TiV$_{5}$Sn$_{2}$(112) surface (P$\bar{4}$m2) was studied in ML-DFT-r2SCAN, where its E$_{vac}$ − E$_{F}$ equals 4.04 eV.
Zr5CrSi4 (P4/mbm) was studied in ML-DFT-r2SCAN, where its shear modulus of elasticity equals 94 GPa.
Within an ML model of a learned potential, amorphous Se-Ge-Sb-Te (29 at.% Ge, 15 at.% Sb and 4 at.% Te, balance Se) is found to have a density of 4.78 g/cm³.
Within ML-r2SCAN+rVV10, amorphous Sb62Ga31Se7 (remark: a learned potential made the glass) is found to have an energy of formation of 0.00 eV/atom.
a calcium titanate/strontium hafnate heterostructure grown on LaScO$_{3}$(001) was studied in an ML model of a dielectric-dependent hybrid + SOC (remark: this method failed a lab check), where its barrier height for electrons going from CaTiO$_{3}$ to SrHfO$_{3}$ equals 2.14 eV.
Within ML-DFT-r2SCAN, LaHSe (P$\bar{6}$m2) is found to have a κ$_{L}$ (avg., isotopically pure, 300 K, r2SCAN-BTE) of 18.1 W/m-K.
Within ML-r2SCAN+rVV10, amorphous Y83Nb17 oxynitride with 68% N (remark: a learned potential made the glass) is found to have an elastic modulus (E) of 109 GPa.
RbIrF$_{5}$ (C2/c) was studied in ML-DFT-r2SCAN, where its predicted energy gap equals 0.76 eV.
Within ML-r2SCAN+rVV10 with HSE06 band edges, the H$_{i}$ defect in La$_{3}$Au$_{3}$Bi$_{4}$ (I$\bar{4}$3d) (in the growth that favours it most) (remark: further charges may be stable) is found to have a defect formation enthalpy with the Fermi energy at midgap of 1.35 eV.
a β-Ga$_{1.75}$In$_{0.25}$O$_{3}$/β-Ga$_{0.5}$Al$_{1.5}$O$_{3}$ heterostructure grown on β-Al$_{0.5}$In$_{0.25}$Ga$_{1.25}$O$_{3}$(010) was studied in an ML model of a dielectric-dependent hybrid + SOC (remark: this method failed a lab check), where its barrier height for holes going from β-In$_{0.25}$Ga$_{1.75}$O$_{3}$ to β-Al$_{1.5}$Ga$_{0.5}$O$_{3}$ equals 0.10 eV.
Within ML-r2SCAN on a learned potential's paths, Pd vacancy diffusion in HfWPd$_{2}$In (Amm2) (path: the easiest) is found to have an E$_{m}$ of 1.24 eV.
Within ML-DFT-r2SCAN, Ba2PdTa3Sn4 (P-3m1) is found to have a predicted energy gap of 0.00 eV.
Within ML-DFT-r2SCAN, Li$_{2}$CdSiTe$_{2}$S$_{2}$ (C2) is found to have a K$_{0}$ of 33.7 GPa.
V$_{3}$Ir in contact with beryllium telluride (001) was studied in ML-DFT-r2SCAN, where its interface energy per unit area equals 1.72 J m-2.
Ti$_{2}$Mn$_{3}$Cr$_{2}$Si$_{7}$ (P6$_{3}$/mmc) was studied in ML-DFT-r2SCAN, where its K$_{0}$ equals 185 GPa.
the cubic lead selenide (100)/hexagonal tungsten diselenide (0001) heterojunction was studied in ML-r2SCAN+rVV10 with HSE06 band edges, where its barrier height for holes going from PbSe to WSe$_{2}$ equals 0.58 eV.
C$_{3}$H$_{8}$ON$_{2}$ (Fdd2) was studied in ML-r2SCAN+rVV10, where its K$_{0}$ equals 14.3 GPa.
cubic potassium tantalate (100) covered by monoclinic CuAl(11$\bar{2}$) was studied in ML-r2SCAN+rVV10 with HSE06 band edges (remark: this method failed a lab check), where its electron Schottky barrier equals -0.16 eV.
amorphous Y0.7Ba0.3O0.82N0.35 on GaN was studied in ML-r2SCAN with hybrid band edges (remark: a learned potential made the glass; this method failed a lab check), where its electron tunneling barrier equals 0.51 eV.
TiN(001) on Nb2O5(100) (B-type pentoxide structure) was studied in ML-r2SCAN+rVV10 with HSE06 band edges, where its electron Schottky barrier equals 0.38 eV.
Ba$_{3}$Mo$_{2}$O$_{6}$N$_{2}$ (P$\bar{1}$) (at 300 K) was studied in ML-DFT-r2SCAN, where its isotopically pure κ$_{ph}$ equals 1.19 W/m-K.
Within ML-DFT-r2SCAN, YAl$_{3}$ (R$\bar{3}$m) is found to have a shear modulus of elasticity of 57 GPa.
Within ML-DFT-r2SCAN, Tm$_{2}$Mn$_{3}$CdFe$_{6}$Ni$_{5}$ (I$\bar{4}$m2) is found to have an enthalpy of formation of -0.12 eV/atom.
Within ML-DFT-r2SCAN, VSeB$_{2}$ (Amm2) is found to have a K$_{0}$ of 79 GPa.